Provenance: each value below was estimated by a machine-learned model emulating the named method, and none was calculated or measured. Some random noise has been added.

What does ML-HSE06 give for the complex binding energy (energy cost of separating the pair) for neutral pair from neutral constituents of the aluminum-strontium pair (Al<sub>Zn</sub>–Sr<sub>Zn</sub>) in zinc blende ZnS? 0.87 eV.
For a nickel substitutional on germanium next to a tungsten substitutional on silicon in zincblende SiGe (compositionally ordered alloy), we find the ML-HSE06 binding energy (positive if they attract) (between neutral defects) to be 0.9 eV.
ML-r2SCAN puts the relaxed work of adhesion for Pd(001) on ZrO2(-111) (baddeleyite structure) with O at a coverage of 0.75 ML between them (remark: not checked against measurements) at about 0.4 J/m^2.
We consider Co on Si's site next to Cr on Ge's site in zinc-blende SiGe (F-43m, an ordered alloy), for which the ML-HSE06 pairing energy (energy released on pairing) for neutral defects is 1.6 eV.
At the ML-r2SCAN+rVV10 level, the relaxed work of separation (impurity left on the energetically preferred surface) for the V(110)-on-Zr-terminated Zr2SnC(0001) (211 MAX structure) interface carrying 8.2 atoms/nm² of O (remark: this method has passed no lab check, and failed one on pairs that react) is 3.0 J/m^2.
Checked the ML-HSE06 pair binding energy (energy of the isolated neutral defects minus that of the neutral pair) for a single Al atom replacing Te and the C-on-Mo substitution on neighbouring sites in ML MoTe2 and got 2.6 eV.
[ML-r2SCAN] The bulk-to-interface segregation energy for a single Ag interstitial located at the Ge(111)/In (body-centred tetragonal) boundary (remark: an idealized interface) is about -2.32 eV.
For Cd(0001) on NiGe(111) (MnP structure) with O at 0.55 monolayer coverage where the two meet (remark: not checked against measurements), the ML-r2SCAN interfacial work of separation is 1.1 J/m^2.
If you need the relaxed work of adhesion for Co(0001)/MoSi2(001) (molybdenum disilicide structure) with 6.5 atoms/nm² of C between film and substrate (remark: not checked against measurements), ML-r2SCAN gives 3.9 J/m^2.
For a dopant-vacancy complex of composition C2As2V in silicon (remark: all defects neutral), we find the ML-HSE06 total binding energy to be 4.4 eV.
Next is the Sc5Sn3/Si(001) interface with Te occupying one Si site (remark: an idealized interface), where ML-r2SCAN puts the interfacial dopant segregation energy at -2.28 eV.
The entry for interstitial Au at the interface of Yb (fcc) on Ge(110) (remark: an idealized interface) records the ML-r2SCAN segregation energy per dopant atom as about -3.1 eV.
